# Estimates from a network trained on simulations for real and hypothetical materials (not first-principles results)

Formula; Space group; Theory; Predicted band gap with SOC [eV]
orthorhombic La3RhPd2; Pmn2_1; ML-r2SCAN; 0.0
hexagonal ScPdPt; P6_3/mmc; ML-r2SCAN; 0.0
orthorhombic Li3PuO4; Cmmm; ML-r2SCAN; 1.1
RhW2TiO8; Cmmm; ML-r²SCAN+U; 0.3
tetragonal MgIn12Bi3; P4/mmm; ML-r2SCAN; 0.0
monoclinic Mo4O4(PO4)5; Cc; ML-r²SCAN+rVV10; 0.9
hexagonal Cs7Pu7InS7F15; P6_3mc; ML-r²SCAN+rVV10; 0.2
tetragonal Pd14ZnSi; P4/mmm; ML-r2SCAN; 0.0